Rough figures, taken from calculations and perturbed at random

Formula & Symmetry & Case & Functional & Remark & Result \\
\hline
m-HfO2 & - & Si on Hf's site next to interstitial F & approximate HSE06 & Si_Hf–F_i(+2) can rearrange into a lower defect; Si_Hf–F_i can rearrange into a lower defect; the host may rearrange around Si_Hf–F_i(+2); F_i(+1) can rearrange into a lower defect; F_i can rearrange into a lower defect & equilibrium binding energy at the host's own trapped hole's level 0.4 eV \\
crystalline InGaZnO4, with Ga and Zn ordered in rows & - & Li occupying one Zn site and the N_O substitutional defect side by side & approximate HSE06 & - & fixed-charge binding energy (q = -1) 0.16 eV \\
α-Al2O3 & R-3c & complex of Hf substituting for Al and Hf substituting for Al & approximate HSE06 & - & energy released by the reaction Hf_Al(-1) + Hf_Al(0) → Hf_Al–Hf_Al(-1) 1.9 eV \\
wurtzite AlN & - & substitutional S on the N site and an empty Al lattice site on neighbouring sites & approximate HSE06 & S_N–v_Al can rearrange into a lower defect; v_Al can rearrange into a lower defect & association energy for S_N(+1) + v_Al(0) → S_N–v_Al(+1) 2.22 eV \\
zinc-blende GaSb & - & Zn substituting for Ga paired with a missing Sb atom & approximate HSE06 & the host may rearrange around Zn_Ga–v_Sb(-2); v_Sb(-1) can rearrange into a lower defect; v_Sb can rearrange into a lower defect & fixed-charge binding energy (q = -2) 0.24 eV \\
α-quartz SiO2 & - & N on the O sublattice adjacent to one Al atom in place of a host Si atom & approximate HSE06 & - & binding energy for E_F pinned at the conduction band's bottom -2.48 eV \\
zinc-blende GaAs & - & In_Ga substitutional defect immediately neighbouring the Li interstitial & approximate HSE06 & - & binding energy for all-neutral constituents -0.44 eV \\
sphalerite ZnTe & - & Te vacancy paired with a Te vacancy & approximate HSE06 & v_Te–v_Te can rearrange into a lower defect; v_Te can rearrange into a lower defect & pair binding energy at total charge 0 0.19 eV \\
zinc-blende CdTe & F-43m & single Cd vacancy with As on the Te sublattice as its nearest neighbour & approximate HSE06 & the host may rearrange around As_Te–v_Cd(-1); As_Te–v_Cd can rearrange into a lower defect & equilibrium binding energy at mid-gap -0.35 eV \\
wurtzite GaN & P63mc & complex of In substituting for Ga and a Mn atom occupying a Ga site & approximate HSE06 & - & fixed-charge binding energy for In_Ga(0) + Mn_Ga(+2) → In_Ga–Mn_Ga(+2) 0.39 eV \\
zinc-blende InP & - & 1NN complex of Sn at a site normally held by In with the In monovacancy & approximate HSE06 & Sn_In–v_In can rearrange into a lower defect; v_In can rearrange into a lower defect & stabilization energy of the pair in Sn_In(+1) + v_In(-3) → Sn_In–v_In(-2) 1.1 eV \\
In0.5Ga0.5As, with In and Ga in alternate (001) planes (the real alloy is mostly random) & - & S substituting for As next to a vacancy on the As site & approximate HSE06 & - & energy gain upon S_As(+1) + v_As(+1) + 2 e⁻ → S_As–v_As(0) 0.03 eV \\
HfSiO4 & I41/amd & N at an O site paired with a P_Si substitution & approximate HSE06 & N_O–P_Si(+5) may not be converged & pair binding energy at total charge +5 -0.98 eV \\
rutile GeO2 & - & Ga-on-Ge substitution in the first coordination shell of the Ga_Ge substitutional defect & approximate HSE06 & - & reaction energy gain for Ga_Ge(-1) + Ga_Ge(0) → Ga_Ge–Ga_Ge(-1) 0.28 eV \\
Hf0.5Zr0.5O2 in hafnia's polar orthorhombic form, with Hf and Zr in alternate (001) planes & - & one La atom in place of a host Hf atom as a nearest neighbour of Ti on the Hf sublattice & approximate HSE06 & the host may rearrange around La_Hf–Ti_Hf(+2); the host may rearrange around La_Hf(+1) & energy gain upon La_Hf(+1) + Ti_Hf(+1) → La_Hf–Ti_Hf(+2) 0.55 eV \\
4H-SiC & - & As in place of one Si atom next to Ga in place of one Si atom & approximate HSE06 & - & binding energy (positive if they attract) (Fermi level at the valence band's top) 0 eV \\
zircon, ZrSiO4 & - & vacancy on the O sublattice and one La atom in place of a host Zr atom on neighbouring sites & approximate HSE06 & - & stabilization energy of the pair in La_Zr(-1) + v_O(+2) → La_Zr–v_O(+1) 1.1 eV \\
β-Si3N4 & P63/m & Ge at a Si site beside a Ge_Si substitution & approximate HSE06 & - & energy released by the reaction Ge_Si(-2) + Ge_Si(0) → Ge_Si–Ge_Si(-2) 0.22 eV \\
monoclinic ZrO2 & - & Ge_Zr-V_O complex & approximate HSE06 & - & binding energy (positive if they attract) (Ge_Zr(-2) + v_O(+1) → Ge_Zr–v_O(-1)) 1.45 eV \\
diamond cubic Si & - & Zn on Si's site next to interstitial Cu & approximate HSE06 & - & energy lowering upon pairing, Zn_Si(-1) + Cu_i(+1) → Zn_Si–Cu_i(0) 0.73 eV \\
fluorite CaF2 & - & O_F-V_F pair & approximate HSE06 & the host may rearrange around O_F–v_F(+2); the host may rearrange around O_F(+1) & reaction energy gain for O_F(+1) + v_F(+1) → O_F–v_F(+2) -0.6 eV \\
β-Ga2O3 & C2/m & Si on Ga's site next to interstitial H & approximate HSE06 & - & binding energy of the neutral pair 0.21 eV \\
zinc-blende ZnS & F-43m & substitutional Ag on the Zn site in the first coordination shell of the Cl_S substitutional defect & approximate HSE06 & - & binding energy of the +1 complex 0.43 eV \\
diamond-cubic Ge & - & complex of Al substituting for Ge and Si on the Ge site & approximate HSE06 & - & binding energy (positive if they attract) (Fermi level at mid-gap) 0.01 eV \\